Surrogate-model predictions

Within ML-estimated r²SCAN+rVV10, cubic VN(100) on TiSi2(010) (Cmcm) is found to have a work of interfacial separation of 2.29 J m-2. Within ML-estimated r²SCAN+rVV10, P-6m2 MoP(0001) on P63mc CdS(0001)B (remark: this method failed a lab check: work of separation) is found to have a work of interfacial separation of 3.14 J m-2. tetragonal WSi2(110) on cubic PrCd(111) was studied in ML-estimated r²SCAN+rVV10, where its work of interfacial separation equals 2.59 J m-2. P4/mmm NbRu(111) on F-43m ZnS(100) was studied in ML-estimated r²SCAN+rVV10 (remark: this method failed a lab check: work of separation), where its work of interfacial separation equals 2.52 J m-2. Within ML-estimated r²SCAN+rVV10, hexagonal TiSe(10-10) on cubic Co(111) is found to have a work of interfacial separation of 2.66 J m-2. Within ML-estimated r²SCAN+rVV10, the Cu3Au(111)–Sr-terminated SrHfO3(010) (orthorhombic perovskite type) interface (remark: this method failed a lab check: a work of adhesion's change between two substrates) is found to have a work of separation (WoS) of 0.99 J m-2. Within ML-estimated r²SCAN+rVV10, tetragonal CuAu(101) on monoclinic MoO2(010) is found to have a work of interfacial separation of 0.88 J m-2. Within ML-estimated r²SCAN+rVV10, cubic Bi2Ru2O7(111) on cubic Cr(111) is found to have a work of interfacial separation of 3.66 J m-2.